Estimates for ideal, clean interfaces

SnO(001) on top of Ca4Sb2O(001) by ML-estimated r2SCAN+rVV10 => work of separation 0.36 J/m²